{"compound": "rhombohedral Ga4Ni3Ba3(10-11) slab", "space_group": "R3m", "method": "ML-RPBE", "DFT (RPBE) adsorption energy for H* [eV]": -0.46}
{"compound": "trigonal Ti3CSbN(0001) slab", "space_group": "P-3m1", "method": "ML-RPBE", "DFT (RPBE) adsorption energy for O* [eV]": -1.19}